Machine-learning estimates, not calculations

Na(100)/OsSb₂(110) stack / ML-predicted r2SCAN+rVV10 (remark: this method failed a lab check: work of separation) / work of separation 1.18 J/m²
Nb₃S₄(10-10)/BaHCl(001) stack / ML-predicted r2SCAN+rVV10 (remark: this method failed a lab check: work of separation) / work of separation 0.58 J/m²
Y₄C₅(110)/Ru₇B₃(10-10) stack / ML-predicted r2SCAN+rVV10 / work of separation 3.38 J/m²
YPd₃(100)/TaGe₂(10-10) stack / ML-predicted r2SCAN+rVV10 / work of separation 3.26 J/m²
YB₆(110)/BaNb₇O₉(001) stack / ML-predicted r2SCAN+rVV10 / work of separation 1.59 J/m²
Sb₂S₃(100)/Ba₄As₂O(001) stack / ML-predicted r2SCAN+rVV10 / work of separation 0.97 J/m²
PtSn₂(111)/trigonal La₂O₃(0001) stack / ML-predicted r2SCAN+rVV10 (remark: this method failed a lab check: work of separation) / work of separation 0.59 J/m²
Nb₃Pt(111)/CrSb(0001) stack / ML-predicted r2SCAN+rVV10 / work of separation 3.54 J/m²
TaSb₂(20-1)/Cu₃Sn(100) stack / ML-predicted r2SCAN+rVV10 / work of separation 1.45 J/m²
P21/m ZrTe3(10-1) on Pm-3m MgAu(111) / ML-predicted r2SCAN+rVV10 / work of separation 1.22 J/m²
Sr₃As₄(110)/PbZrO₃(001) stack / ML-predicted r2SCAN+rVV10 / work of separation 1.04 J/m²
Fm-3m CoSi2(111) on I4/mcm Ta2Ni(211) / ML-predicted r2SCAN+rVV10 / work of separation 4.74 J/m²